Machine-learning estimates, not calculations

- Cr$_2$AlC (0001)/CaBr$_2$ (110) stack: surrogate r2SCAN+rVV10 (remark: this method failed a lab check: work of separation) W$_{sep}$ 0.63 J m⁻²
- R-3c IrF3(0001) on P41212 SiO2(101): surrogate r2SCAN+rVV10 W$_{sep}$ 2.08 J m⁻²